ML estimates for known or invented materials (not first-principles results).

With ML-r2SCAN, we obtain for the (010) surface of Ba2CaSi2O7 (C2/c) a tensile surface stress averaged over directions of -0.01 N/m.
With ML-r2SCAN, we obtain for the (-212) surface of Sr5Mn3CoN4 (P-1) a tensile surface stress averaged over directions of 0.58 N/m.
With ML-r2SCAN, we obtain for the (0001) facet of hexagonal CaGeNi (P6̄m2, No. 187) a tensile surface stress averaged over directions of 0.08 N/m.
Calculations on the (001) surface of Ta2Al (I4/mmm) with ML-r2SCAN yield a tensile surface stress averaged over directions of 2.64 N/m.
Calculations on the (21-30) surface of K2PtC2 (P-3m1) with ML-r2SCAN yield a tensile surface stress averaged over directions of 0.22 N/m.
With ML-r2SCAN, we obtain for the (010) surface of Ti3MoRu4 (Pmmm) a tensile surface stress averaged over directions of 2.54 N/m.
With ML-r2SCAN, we obtain for the (0 0 1) facet of monoclinic LiO₂Sb (C2/c, No. 15) a tensile surface stress averaged over directions of 0.22 N/m.
Calculations on the (3 3 1) facet of cubic MgRh₂Sn (Fm3̄m, No. 225) with ML-r2SCAN yield a tensile surface stress averaged over directions of 2.40 N/m.
With ML-r2SCAN, we obtain for the (0 0 1) facet of tetragonal B₂CCo₂Pr (I4/mmm, No. 139) a tensile surface stress averaged over directions of 1.10 N/m.
With ML-r2SCAN, we obtain for the (111) surface of Ti3Nb5Ni2Ru10 (Fm-3m) a tensile surface stress averaged over directions of 2.14 N/m.
With ML-r2SCAN, we obtain for the (101̄0) facet of hexagonal CoInSi (P6̄2m, No. 189) a tensile surface stress averaged over directions of 1.46 N/m.
Calculations on the (0 0 1) facet of orthorhombic AlBiO₃ (Pcca, No. 54) with ML-r2SCAN yield a tensile surface stress averaged over directions of 0.56 N/m.
With ML-r2SCAN+U, we obtain for the (1 1̄ 0) facet of triclinic Ba₂Cu₂F₁₂Ti (P1̄, No. 2) a tensile surface stress averaged over directions of 0.57 N/m.
Calculations on the (1 0 1) facet of orthorhombic CaLa₂Si₂ (Fmmm, No. 69) with ML-r2SCAN yield a tensile surface stress averaged over directions of 0.86 N/m.
Calculations on the (1 0 0) facet of orthorhombic GeIn₂Se₄ (Pnma, No. 62) with ML-r2SCAN+rVV10 yield a tensile surface stress averaged over directions of 0.30 N/m.
With ML-r2SCAN, we obtain for the (1 1 0) facet of cubic AuIn₇Li₁₄Ni₂Rh₈ (F4̄3m, No. 216) a tensile surface stress averaged over directions of 0.86 N/m.
With ML-r2SCAN, we obtain for the (010) surface of Ag2Rh2GeO6 (C2/m) a tensile surface stress averaged over directions of 0.11 N/m.
With ML-r2SCAN, we obtain for the (1 0 0) facet of cubic Sn₃Y (Pm3̄m, No. 221) a tensile surface stress averaged over directions of 1.35 N/m.
With ML-r2SCAN, we obtain for the (101̄0) facet of trigonal ordered ZrSb₀.₅As₀.₂₅P₀.₂₅ (P3̄m1, No. 164) a tensile surface stress averaged over directions of 0.78 N/m.
Calculations on the (103) surface of NdSr2Ge2 (I4/mmm) with ML-r2SCAN yield a tensile surface stress averaged over directions of 0.64 N/m.
Calculations on the (1 1 0) facet of cubic NiRh₃Sr (Pm3̄m, No. 221) with ML-r2SCAN yield a tensile surface stress averaged over directions of 1.27 N/m.
With ML-r2SCAN, we obtain for the (1 3 1) facet of orthorhombic B₃Pd₂ (Cmcm, No. 63) a tensile surface stress averaged over directions of 2.51 N/m.
Calculations on the (10-17) surface of As4Te3 (R-3m) with ML-r2SCAN+rVV10 yield a tensile surface stress averaged over directions of 0.28 N/m.
With ML-r2SCAN, we obtain for the (1 1 1) facet of bixbyite Ho₂O₃ a tensile surface stress averaged over directions of 0.86 N/m.